These calculated values have been blurred a little, so none is exact

According to approximate HSE06, the Zr_Hf–Al_Hf complex in o-HfO₂ (Pca2₁, no. 29) has a binding energy of the complex (energy released on pairing) for (Al_Hf-Zr_Hf)⁰ formed from Al_Hf⁰ + Zr_Hf⁰ of -0.4 eV.